# Estimates from a network trained on simulations for materials that may not exist

Task: estimate the ML-r2SCAN with HSE06 band edges result for phosphorus on the beryllium site in chalcopyrite BeGeP2 (in the growth environment that most promotes this defect) (remark: further charges may be stable).
Answer: formation energy (EF = Eg/2) 1.8 eV